Surrogate-model predictions

Q: What does ML-estimated r²SCAN+rVV10 give for Li2ZrF6(10-10) (P-31m) with an OsSb2(101) (Pnnm) overlayer?
A: The work per unit area to separate the interface into two free surfaces is 0.38 J m⁻².

Task: estimate the ML-estimated r²SCAN+rVV10 result for RuAl(100) (Pm-3m) with a Ti5Se4(110) (I4/m) overlayer.
Answer: work per unit area to separate the interface into two free surfaces 3.11 J m⁻²

Q: What does ML-estimated r²SCAN+rVV10 give for WC(10-11) (P-6m2) with a TiN(100) (Fm-3m) overlayer?
A: The work per unit area to separate the interface into two free surfaces is 2.78 J m⁻².

Task: estimate the ML-estimated r²SCAN+rVV10 result for LaOF(101) (P4/nmm) with a NbO(100) (Pm-3m) overlayer (remark: this method failed a lab check: work of separation).
Answer: work per unit area to separate the interface into two free surfaces 1.1 J m⁻²

Task: estimate the ML-estimated r²SCAN+rVV10 result for P-3m1 Ni2In3(10-10) on P6/mmm NbB2(11-20).
Answer: work per unit area to separate the interface into two free surfaces 2.9 J m⁻²

Q: What does ML-estimated r²SCAN+rVV10 give for ErMg(110) (Pm-3m) with a Pt2Si(101) (I4/mmm) overlayer?
A: The work per unit area to separate the interface into two free surfaces is 3.54 J m⁻².

Q: What does ML-estimated r²SCAN+rVV10 give for Pm-3m LaZn(100) on P63/mmc WB2(0001)?
A: The work per unit area to separate the interface into two free surfaces is 3.62 J m⁻².

Q: What does ML-estimated r²SCAN+rVV10 give for Bi(0001) (R-3m) with an Ag(100) (Fm-3m) overlayer?
A: The work per unit area to separate the interface into two free surfaces is 0.99 J m⁻².

Q: What does ML-estimated r²SCAN+rVV10 give for Ni3Ge(100) (Pm-3m) with a Ni3Si(111) (Pm-3m) overlayer?
A: The work per unit area to separate the interface into two free surfaces is 4.79 J m⁻².

Q: What does ML-estimated r²SCAN+rVV10 give for Zr(0001) on ZnAl2O4(001) (spinel structure) (remark: this method failed a lab check: a work of adhesion's change between two substrates)?
A: The reversible work per unit area to separate the interface into two free surfaces is 2.02 J m⁻².

Q: What does ML-estimated r²SCAN+rVV10 give for NaCl(100) (Fm-3m) with a CoGa3(100) (P42/mnm) overlayer (remark: this method failed a lab check: work of separation)?
A: The work per unit area to separate the interface into two free surfaces is 0.38 J m⁻².

Q: What does ML-estimated r²SCAN+rVV10 give for Pm-3m CoAl(100) on Fd-3m Ge(111) (remark: this method failed a lab check: work of separation)?
A: The work per unit area to separate the interface into two free surfaces is 4.02 J m⁻².